compound  theory  result
RbLaS2(10-14) (R-3m)/Cu2O(110) (Pn-3m)  ML-r2SCAN+rVV10 with HSE06 band edges  valence band step from Cu2O to RbLaS2 -1.02 eV
BPO4(100) (I-4)/OsSb2(010) (Pnnm)  ML-r2SCAN+rVV10 with HSE06 band edges  valence band step from OsSb2 to BPO4 -6.03 eV
YF3(010) (Pnma)/GaAs(110) (F-43m)  ML-r2SCAN+rVV10 with HSE06 band edges  valence band step from GaAs to YF3 -6.15 eV
NaYS2(0001) (R-3m)/CdSnP2(100) (I-42d)  ML-r2SCAN+rVV10 with HSE06 band edges  valence band step from CdSnP2 to NaYS2 -0.04 eV
Ag2BaGeS4(100) (I-42m)/Si3N4(11-20) (P6_3/m)  ML-r2SCAN+rVV10 with HSE06 band edges  valence band step from Si3N4 to Ag2BaGeS4 2.09 eV
MgSc2S4(100) (Fd-3m)/As2Te3(001) (C2/m)  ML-r2SCAN+rVV10 with HSE06 band edges  valence band step from As2Te3 to MgSc2S4 -1.86 eV
SnS(100) (Pnma)/Ge(100) (Fd-3m)  ML-r2SCAN+rVV10 with HSE06 band edges  valence band step from Ge to SnS -0.83 eV
Sr3GaN3(0001) (P6_3/m)/GaSb(111)A (F-43m)  ML-r2SCAN+rVV10 with HSE06 band edges  valence band step from GaSb to Sr3GaN3 -1.73 eV
CaHI(001) (P4/nmm)/GeTe(11-20) (R3m)  ML-r2SCAN+rVV10 with HSE06 band edges  valence band step from GeTe to CaHI -2.02 eV
SrGa4O7(001) (C2/c)/LiZnN(110) (F-43m)  ML-r2SCAN+rVV10 with HSE06 band edges  valence band step from LiZnN to SrGa4O7 -2.41 eV
Ca3SiO(110) (Pnma)/Bi2Ti4O11(201) (C2/c)  ML-r2SCAN+rVV10 with HSE06 band edges  valence band step from Bi2Ti4O11 to Ca3SiO 3.58 eV
YOF(01-12) (R-3m)/RbLuS2(0001) (R-3m)  ML-r2SCAN+rVV10 with HSE06 band edges  valence band step from RbLuS2 to YOF -5.30 eV
HfO2(100) (P4_2/nmc)/BeS(110) (F-43m)  ML-r2SCAN+rVV10 with HSE06 band edges  valence band step from BeS to HfO2 -2.22 eV
Mg2Sn(111) (Fm-3m)/AgCd2GaS4(010) (Pmn2_1)  ML-r2SCAN+rVV10 with HSE06 band edges  valence band step from AgCd2GaS4 to Mg2Sn 1.95 eV
LaCuOS(001) (P4/nmm)/CuI(110) (F-43m)  ML-r2SCAN+rVV10 with HSE06 band edges  valence band step from CuI to LaCuOS 0.27 eV
Sr3V2O8(0001) (R-3m)/InS(101) (Pnnm)  ML-r2SCAN+rVV10 with HSE06 band edges  valence band step from InS to Sr3V2O8 -2.71 eV
Pm-3m CsAu(110) on Fd-3m Ge(100), fit 2  ML-r2SCAN+rVV10 with HSE06 band edges  valence band step from Ge to CsAu -0.88 eV
Pnma SrCaGe(001) on F-43m InSb(100)  ML-r2SCAN+rVV10 with HSE06 band edges  valence band step from InSb to SrCaGe 0.09 eV
NaScO2(0001) (R-3m)/ScN(100) (Fm-3m)  ML-r2SCAN+rVV10 with HSE06 band edges  valence band step from ScN to NaScO2 -0.38 eV
Ba3V2O8(01-12) (R-3m)/BaSnO3(100) (Pm-3m)  ML-r2SCAN+rVV10 with HSE06 band edges  valence band step from BaSnO3 to Ba3V2O8 -0.49 eV
CuBSe2(110) (I-42d)/CdS(0001)B (P6_3mc), coincidence cell 2  ML-r2SCAN+rVV10 with HSE06 band edges  valence band step from CdS to CuBSe2 1.05 eV
CaMg2N2(0001) (P-3m1)/La2O2Te(101) (I4/mmm)  ML-r2SCAN+rVV10 with HSE06 band edges  valence band step from La2O2Te to CaMg2N2 0.19 eV
AgCoO2(10-12) (P6_3/mmc)/YOF(0001) (R-3m)  ML-r2SCAN+rVV10 with HSE06 band edges  valence band step from YOF to AgCoO2 1.43 eV
PbTe(100) (Fm-3m)/YF3(010) (Pnma)  ML-r2SCAN+rVV10 with HSE06 band edges  valence band step from YF3 to PbTe 5.98 eV
AlInN2(010) (Pmc2_1) [wurtzite (10-10)]/Ba3V2O8(0001) (R-3m)  ML-r2SCAN+rVV10 with HSE06 band edges  valence band step from Ba3V2O8 to AlInN2 2.32 eV
GaN(11-20) (P6_3mc)/CaMg2Bi2(0001) (P-3m1)  ML-r2SCAN+rVV10 with HSE06 band edges  valence band step from CaMg2Bi2 to GaN -2.36 eV
I41/amd YPO4(100) on Fddd BaAu2P4(001)  ML-r2SCAN+rVV10 with HSE06 band edges  valence band step from BaAu2P4 to YPO4 -3.93 eV
C(111) (Fd-3m)/HgI2(001) (P4_2/nmc)  ML-r2SCAN+rVV10 with HSE06 band edges  valence band step from HgI2 to C -0.69 eV
ZrGeO4(001) (I4_1/a)/Cu2CdSnTe4(001) (I-42m)  ML-r2SCAN+rVV10 with HSE06 band edges  valence band step from Cu2CdSnTe4 to ZrGeO4 -4.18 eV
Ia-3 La2O3(110) on Pm-3m BaSnO3(100)  ML-r2SCAN+rVV10 with HSE06 band edges  valence band step from BaSnO3 to La2O3 0.31 eV
AgInS2(110) (I-42d)/GeO2(10-10) (P3_121)  ML-r2SCAN+rVV10 with HSE06 band edges  valence band step from GeO2 to AgInS2 2.72 eV
K2Se3(010) (Cmc2_1)/SnO(001) (P4/nmm)  ML-r2SCAN+rVV10 with HSE06 band edges  valence band step from SnO to K2Se3 -0.62 eV